Approximate values: calculated results with some random noise added.

The predicted E(impurity in Ge) − E(impurity in Si) for the Ge/Si(001) heterostructure with an interfacial Ge or Si atom replaced by In (1.69×10¹⁴ per cm²), using approximate HSE06, is about -0.8 eV.
Note on the Ti(Sr) alloy at 850 K: free energy change per solute atom on segregation from the bulk to grain boundaries with approximate r2SCAN is about -0.78 eV.
Our approximate HSE06 estimate of the metastable (-1/-2) thermodynamic transition level below the conduction band edge for the B_Si-H_i complex in α-quartz silicon(IV) oxide (remark: B_Si–H_i(-2) is lower with its parts further apart; the host may rearrange around B_Si–H_i(-2)) is about 2.1 eV.
Note that the approximate PBE0 Eb (> 0 is attractive) for P_Si[+1] + V_O[+2] → (P_Si-V_O)[+3] for the P_Si-V_O complex in ZrSiO4 (zirconium(IV) silicate) (I41/amd) is about -0.94 eV.
Result for single-layer ZrNCl/RuAl(110), approximate r²SCAN+rVV10 level, energy per unit area to separate the interface into unrelaxed slabs: 0.31 J/m².
Evaluating the Eb (> 0 is attractive) for neutral defects for the Mg_Ga-Te_As complex in zinc-blende gallium monoarsenide with approximate HSE06 gives 1.6 eV.
For a R3m MoS2(0001)/R-3m CuRhO2(10-11) heterostructure, the valence band offset of MoS2 with respect to CuRhO2 expected from approximate r²SCAN+rVV10 with HSE06 band edges is about 0.4 eV.
The value we adopt for the approximate r2SCAN segregation energy from bulk Si0.5Ge0.5 of the Si0.5Ge0.5/Si(001) heterojunction with O incorporated interstitially at the interface (1.69×10¹⁴ per cm²) (remark: the alloy is an ordered stand-in) is about 0.02 eV.
If you need the Eb (> 0 is attractive) for neutral defects for the La_Sr-Nb_Ti complex in tetragonal strontium titanium trioxide (I4/mcm) (remark: sensitive to the host's soft mode; the perfect host can distort, which the reference lacks), approximate HSE06 gives about -0.34 eV.
For the Hf_Al-V_O complex in alpha-aluminum(III) oxide, the approximate HSE06 Eb (> 0 is attractive) for neutral defects is 2.07 eV.
